crystal, symmetry, system, functional, remark, result
InSiBO5, P31, -, ML-HSE06 hybrid DFT, -, electronic permittivity 3.0
trigonal CaMg2As2 (0001) covered by cubic aluminum phosphide (111)A, -, -, ML-r2SCAN+rVV10, this method failed a lab check, work of separation 1.3 J/m²
actinium aluminum nitride (AcAlN2), Pna21, aluminum vacancy (VAl), ML-r2SCAN with HSE06 band edges, further charges may be stable, transition level above valence band (+1/0) 1.2 eV
rubidium lithium lanthanum oxide (RbLiLa2O4), Cmcm, -, ML-r2SCAN+rVV10, -, hole mass 5 m_e
In0.8125Ga0.1875As0.375P0.625/InAs0.6875P0.3125 on InAs0.6875P0.3125(110), -, -, ML-HSE06 with spin–orbit coupling, this method failed a lab check, electron barrier from the first layer into the second 0.0 eV
sodium calcium ruthenium oxide (NaCa3RuO6), R-3c, -, ML-r2SCAN meta-GGA, -, formation energy -2.5 eV per atom
UB2C, I41/amd, -, ML-r2SCAN meta-GGA, -, shear modulus 138 GPa
Ag(111) on Nb-ended NbB2(0001) (aluminium diboride structure), -, -, ML-r2SCAN+rVV10, this method failed a lab check, work of separation 3.3 J/m²
amorphous W52Ir33Pt15, -, -, ML-r2SCAN meta-GGA, a learned potential made the glass, formation energy 0.1 eV/atom
trigonal tantalum hemicarbide (10-10)/rhombohedral sodium nitrate (11-20) Schottky contact, -, -, ML-r2SCAN+rVV10 with HSE06 band edges, this method failed a lab check, electron barrier 1.2 eV
ordered Hf0.5Ti1.5As, Amm2, "neutral arsenic vacancy (VAs), As-rich", ML-DFT (PBEsol), -, formation energy 4.5 eV
chromium titanium nitride (CrTi2N4), Fd-3m, (110) slab, ML-r2SCAN+rVV10, -, surface energy 1.9 J/m²